Surrogate-model predictions

According to ML-predicted HSE06, the As_O-F_i pair in α-Al2O3 [R-3c] (remark: shallow levels aren't counted) has a ε(+4/+2) − E_V of 1.22 eV.

At the estimated HSE06 level, the Ga-on-In substitution next to Ga at a site normally held by In in zinc-blende InP shows a pair binding energy for a Fermi level at the valence band's top of -0.06 eV.

At the estimated HSE06 level, As occupying one Al site and C on the N sublattice on neighbouring sites in wurtzite AlN shows a binding energy of the complex formed via As_Al(0) + C_N(-1) → As_Al–C_N(-1) of 0.95 eV.

According to ML-estimated HSE06, a Br atom occupying an O site next to a H interstitial in beta-Ga2O3 [C2/m] has a binding energy (positive if they attract) (Fermi level at the conduction band's bottom) of -0.36 eV.

According to ML-predicted HSE06, Ta in place of one Mo atom beside Re in place of one Mo atom in bulk 2H-MoS2 has a binding energy (positive if they attract) (Re_Mo(0) + Ta_Mo(-1) → Re_Mo–Ta_Mo(-1)) of -0.06 eV.

At the ML-HSE06 level, a complex of Hf in place of one Mg atom and a vacant Mg site in B1 MgO (remark: shallow levels aren't counted) shows a transition level above valence band (-1/-2) of 6.52 eV.

According to ML-HSE06, the first-neighbour pair formed by the Cd-on-W substitution and the Hf_W substitutional defect in 2H-WSe2 [P63/mmc] has a binding energy (positive if they attract) (Fermi level at mid-gap) of 0 eV.

According to surrogate HSE06, Ti migration by the interstitial mechanism in CdTe [F-43m] (zinc-blende, charge +3) has a rate-limiting migration barrier of 1.24 eV.

At the ML-estimated HSE06 level, the Ga_As-Lu_Ga complex in zinc-blende GaAs shows a charge-neutral pair binding energy of 0.32 eV.

At the ML-HSE06 level, the As_O-B_Si complex in α-quartz SiO2 shows a binding energy in the neutral charge state of 3.8 eV.

At the surrogate HSE06 level, the Be_Zr-V_O pair in HfZrO4 [Pc] (an ordered alloy) shows an energy gain upon Be_Zr(-2) + v_O(+2) → Be_Zr–v_O(0) of 2 eV.

At the surrogate HSE06 level, Cd on the Ti sublattice directly beside Ca on the Sr sublattice in antiferrodistortive SrTiO3 (remark: shallow levels aren't counted) shows a thermodynamic charge transition level (+1/0) from the valence band of 0.42 eV.

According to ML-estimated HSE06, a complex of substitutional B on the Sn sublattice and Y replacing a Sn atom in litharge-type SnO has a binding energy when E_F lies at mid-gap of 0.43 eV.

At the surrogate HSE06 level, a complex of Al substituting for Si and Mg occupying one C site at nearest-neighbour separation in 3C-SiC (remark: shallow levels aren't counted) shows a ε(0/-1) above the valence band maximum of 1.52 eV.

At the ML-estimated HSE06 level, the Li_B-C_i pair in zinc-blende BAs (remark: shallow levels aren't counted) shows a transition level above valence band (0/-2) of 1.28 eV.

At the ML-estimated HSE06 level, a complex of substitutional S on the O sublattice and a W_Sc substitution in cubic Sc2O3 (remark: shallow levels aren't counted) shows a location of ε(-2/-3) above the valence band edge of 5.57 eV.